The ML-estimated Young's modulus of Cd(AlC)2 lies near 221 gigapascals.

The ML-estimated bandgap of KDyZnO3 lies near 4.9 electron volts.

The ML-estimated bandgap of Al1.5In0.5HfGeS6 (space group Fdd2, #43) lies near 1.8 electron volts.

The ML-estimated atomic volume of Na(CH)3 lies near 10.72 Å³ per atom.